cubic Hf3GeO8 (space group No. 215), Al replacing Ge (Al_Ge) | ML-r²SCAN with HSE06 band edges (remark: further charges may be stable) | donor level (+1/0) above Ev 0.8 eV
La8Ge3Rh2Se3 (space group Pmm2) | ML-r²SCAN+rVV10 | plasma energy 1.8 eV